Estimates, from a fitted model

Columns: ML-estimated band gap energy [eV]; ML-estimated volume per atom [Å³ per atom]; ML-estimated bulk modulus B [gigapascals]
RbNa3PbO4 is 2.35, 17.11, 42.5
CsSnCl1.8Br1.2 (Pm-3m) is 2.35, 35.8, 21.0
Ag2InSeS2 is 1.50, 24.6, 48.1
Ga2Sn2Se5 is 1.55, 26.2, 32.6
Ga1.29Cu0.71S2.6 is 1.76, 19.65, 63
Ge0.91Sn0.09S is 1.52, 21.6, 34.3
Ba2Nd0.92Hf0.08TaO6 is 4.40, 15.67, 141
Gd2S5O13 is 4.95, 14.66, 32.1
CeBe3As2.25P0.75 is 0.46, 16.96, 84
KTlGeSe0.6S2.4 is 2.23, 27.9, 20.0
TbMg3Sb3 is 0.54, 28.3, 43.4
Ni1.98Ca0.02Te3O8 is 3.85, 14.03, 52
BiSeH is 0.75, 21.5, 28.9
K2NaYBr6 is 5.16, 33.6, 15.4
InBr7Se is 2.50, 33.6, 10.7
In2Sb2Au2Se6 (C2/m) is 1.15, 25.2, 35.6
TbH2IO2 is 4.38, 15.16, 43.7
RbCdNb3O9 (Pnma) is 3.45, 14.81, 80
Cs6Cd3Ge6PdSe20 is 1.79, 32.0, 18.7
Sr0.9Eu0.1Se is 3.04, 30.3, 47.9
Ga2S2.35Se0.65 is 2.88, 22.3, 46.1
Li2CoSnTe4 is 0.73, 29.2, 26.6
Mg0.9Fe0.1Al2O4 is 4.78, 9.42, 200
YH2.8F0.2 is 2.83, 10.02, 73
Cs3Ta9(TeO8)4 is 3.73, 15.44, 88
NaLaSiO4 is 6.62, 13.18, 96
FeGa2.29Al0.71 (P42/mnm) is 0.35, 15.73, 101
Mo0.99Fe0.01S2 is 1.82, 17.62, 54
Ba6Na2Sb2Mo3O21 is 3.19, 14.68, 83
Ge0.3Si0.7O2 is 7.32, 12.79, 42.9
KRhO2 is 1.85, 12.77, 127
Eu0.1Cr1.9O3 is 2.35, 9.80, 215